| formula | symmetry | case | functional | remark | result |
|---|---|---|---|---|---|
| W₃Fe/HfO₂ | - | - | ML-r2SCAN | a learned potential made the glass; this method failed a lab check | Φm,eff 3.91 eV |
| Ho₃Ta₂Nb₃PbO₁₈ | #2 | 300 K | ML-r2SCAN | - | isotope-pure lattice thermal conductivity (LTC) 1.75 W m⁻¹ K⁻¹ |
| Bi₂Zr₆O₁₅ | #7 | - | ML-r2SCAN | - | ε(0) 39.2 |
| CaAs₄ | #92 | Ca vacancy (V_{Ca}), in the growth limit that most favours this defect | ML-r2SCAN with HSE06 band edges | further charges may be stable | defect formation enthalpy with the Fermi energy at midgap 1.33 eV |
| amorphous tantalum aluminum zinc oxide (Al/(Ta+Al+Zn) = 0.22, Zn/(Ta+Al+Zn) = 0.04) | - | - | ML-r2SCAN+rVV10 | a learned potential made the glass | ΔEf -3.02 eV atom⁻¹ |
| Hf₂H₈C₁₅N₁₂ | #14 | neutral N vacancy (V_{N}), N-rich | ML-r2SCAN | - | defect formation energy 1.98 eV |
| selenium dioxide | #43 | F atom occupying a Se lattice site (F_{Se}), in the growth limit that most favours this defect | ML-r2SCAN with HSE06 band edges | further charges may be stable | defect formation enthalpy with the Fermi energy at midgap 1.83 eV |
| TiW2Co9 | R-3m | - | ML-r2SCAN | - | estimated E_gap 0.00 eV |